crystal, theory, remark, hole barrier from the first layer into the second [eV]
Si0.75Ge0.125Sn0.125–Si0.875Ge0.03125Sn0.09375 heterointerface grown on Si(001), ML-HSE06 + SOC, this method failed a lab check, 0.2
Zn0.125Cd0.1875Mg0.6875Te–Zn0.4375Cd0.5625Se0.1875Te0.8125 heterointerface grown on Zn0.5625Cd0.4375Te(001), ML-HSE06 + SOC, this method failed a lab check, -0.4
In0.1875Ga0.8125As0.5P0.5–Al0.4375Ga0.5625As0.3125Sb0.6875 heterointerface grown on InP(001), ML-HSE06 + SOC, this method failed a lab check, -0.4
Hg0.4375Zn0.5625S0.5Se0.5/Al0.8125Ga0.1875As0.25Sb0.75 on Zn0.0625Cd0.9375S(001), ML-HSE06 + SOC, this method failed a lab check, -1.1
Ga0.125In0.875As–InP0.25As0.75 heterointerface grown on GaSb(110), ML-HSE06 + SOC, this method failed a lab check, 0.1
Al0.6875In0.3125P–Mg0.9375Cd0.0625Se heterointerface grown on InP(110), ML-HSE06 + SOC, this method failed a lab check, 1.2
In0.1875Al0.0625Ga0.75As–In0.4375Al0.375Ga0.1875P heterointerface grown on InP(001), ML-HSE06 + SOC, this method failed a lab check, 0.5
Ga0.1875Al0.8125As–Al0.8125Ga0.1875As0.875P0.125 heterointerface grown on Ge(110), ML-HSE06 + SOC, this method failed a lab check, 0.1
CdSe0.3125S0.6875–ZnS0.5Se0.4375Te0.0625 heterointerface grown on In0.25Al0.75As(001), ML-HSE06 + SOC, this method failed a lab check, -0.4
In0.5Al0.125Ga0.375P–Ga0.5625In0.4375As heterointerface grown on AlAs0.9375Sb0.0625(001), ML-HSE06 + SOC, this method failed a lab check, -0.6
InP0.6875As0.3125–In0.9375Ga0.0625As0.75P0.25 heterointerface grown on InP(001), ML-HSE06 + SOC, this method failed a lab check, -0.2
Ga0.625Al0.375P–AlP0.5625As0.4375 heterointerface grown on GaAs(001), ML-HSE06 + SOC, this method failed a lab check, 0.2
In0.25Al0.1875Ga0.5625As/Al0.0625Ga0.9375As0.125P0.875 on Ge(110), ML-HSE06 + SOC, this method failed a lab check, 0.3
CdTe0.8125S0.1875–CdS0.1875Se0.125Te0.6875 heterointerface grown on CdTe(110), ML-HSE06 + SOC, this method failed a lab check, 0.0
Ge0.53125Si0.46875–Ge0.875Si0.125 heterointerface grown on Si0.5Ge0.5(001), ML-HSE06 + SOC, this method failed a lab check, -0.4
In0.625Al0.375As0.6875Sb0.3125–In0.0625Ga0.9375As0.0625Sb0.9375 heterointerface grown on GaSb(001), ML-HSE06 + SOC, this method failed a lab check, -0.5
GaAs0.625P0.1875Sb0.1875–Ge heterointerface grown on GaP(001), ML-HSE06 + SOC, this method failed a lab check, -0.4
InP–Ga0.875Al0.125As heterointerface grown on InP(110), ML-HSE06 + SOC, this method failed a lab check, -0.5
Al0.75Ga0.25As0.9375P0.0625/AlP0.9375Sb0.0625 on AlP0.8125Sb0.1875(001), ML-HSE06 + SOC, this method failed a lab check, 0.3
AlSb/GaP0.125Sb0.875 on InP(001), ML-HSE06 + SOC, this method failed a lab check, -0.3
Ga0.5Al0.5As–AlSb heterointerface grown on GaAs(110), ML-HSE06 + SOC, this method failed a lab check, -1.0
In0.3125Al0.3125Ga0.375As0.25P0.75/In0.3125Al0.6875As0.3125P0.6875 on GaAs(001), ML-HSE06 + SOC, this method failed a lab check, 0.2
In0.3125Al0.1875Ga0.5Sb–AlAs heterointerface grown on GaAs(001), ML-HSE06 + SOC, this method failed a lab check, 1.8
MgS–Mg0.3125Zn0.6875Se heterointerface grown on GaAs(110), ML-HSE06 + SOC, this method failed a lab check, -1.5
Ga0.0625Al0.9375As–Al0.0625In0.9375P heterointerface grown on MgSe(110), ML-HSE06 + SOC, this method failed a lab check, 0.1
In0.5Al0.0625Ga0.4375As–Mg0.625Zn0.375Se heterointerface grown on ZnTe(001), ML-HSE06 + SOC, this method failed a lab check, 1.3
Zn0.125Mg0.875S0.3125Se0.6875/Hg0.6875Mg0.3125S on InP(001), ML-HSE06 + SOC, this method failed a lab check, -0.5
Al0.8125Ga0.1875As0.4375Sb0.5625–In0.4375Al0.4375Ga0.125As heterointerface grown on In0.3125Ga0.6875Sb(110), ML-HSE06 + SOC, this method failed a lab check, 0.2
AlAs/Al0.3125Ga0.6875N on GaN(0001), ML-HSE06 + SOC, this method failed a lab check, 0.8
In0.3125Ga0.6875As0.375Sb0.625–In0.8125Al0.125Ga0.0625As0.875Sb0.125 heterointerface grown on GaSb(001), ML-HSE06 + SOC, this method failed a lab check, 0.4
In0.25Ga0.75As0.6875Sb0.3125–InP heterointerface grown on InP(001), ML-HSE06 + SOC, this method failed a lab check, 0.8
In0.5625Al0.4375As0.9375P0.0625–AlSb heterointerface grown on InP(001), ML-HSE06 + SOC, this method failed a lab check, -0.7